Machine-learning estimates, not calculations

crystal  symmetry  system  functional  Eb (Lu_Hf′ + Ni_i^• ⇌ (Lu_Hf-Ni_i)^×, energy cost of separating the pair) [eV]
monoclinic HfO2  P21/c  Lu on Hf's site next to interstitial Ni  ML-predicted HSE  0.43